Estimates, from a fitted model

# ML-estimated highest optical phonon frequency [cm⁻¹]; ML-estimated thermal conductivity [W/mK]; ML-estimated bulk modulus [GPa]
NaAuO2: 585 5.1 67
Pb₀.₄Ir₀.₁₁₆Rh₀.₂₈₄In₀.₂C: 1122 10.2 82
PbCa₂BrF₇: 489 0.89 54
PrSeSb: 192 8.5 68
CoMg₂F₆: 558 4.82 95
LiS2O4: 1096 2.21 15.6
NaNb₅CuO₁₄: 907 2.04 167
Ba2FeO6Te: 726 3.96 146
MgIr0.47Pt0.53O3: 695 7.4 180
La₂Li₀.₅Cd₀.₅O₄: 629 1.57 108
Al₃ScB₄Se₁₂: 863 1.78 32.1
HgLiP: 306 2.56 56
K2AgBiCl6: 280 0.422 25.4
CuMnGd₂O₆: 640 2.66 162
Nb4SiO8: 840 2.48 176
ZnSe0.82S0.18: 299 6.0 67
MoIn₂SrO₇: 887 1.51 103
Co₂N₀.₅₉₇₈K₀.₀₃₈₂C₀.₂₀₄ (P3̄1m, #162): 793 3.06 205
Sm₀.₀₆Y₀.₉₄Ni₅: 313 38.1 148
GaMgLuO₄: 705 8.0 159
PtCs₂N₂: 1073 1.79 26.8
Li₂MgW₂O₈: 905 2.46 102
Ta₅S₈ (C2/m, #12): 429 4.02 105
LaCaB₁₀: 1116 39.6 170
Ca2CuTeO6: 751 3.06 128
Mg₂SrS₂O (Pmmn, #59): 496 2.93 74
WNiCa₂S₆: 440 1.33 58
CeRb₃F₆: 386 1.12 29.9
Mg2As0.64P1.36O7: 1212 3.64 112
TbAl2Ga2: 327 29.4 76
Co₃As₂O₈: 905 3.58 90
nickel metasilicate (NiSiO₃): 1001 7.1 141